Estimated by a model fitted to DFT

{"formula": "rutile tin dioxide", "sg": "P4_2/mnm", "case": "Cu–P defect pair (Cu_i–P_Sn)", "xc": "ML-estimated HSE", "binding energy for (P_Sn-Cu_i)^{+2} from P_Sn^{+1} + Cu_i^{+1} (energy released on pairing) [eV]": 0.29}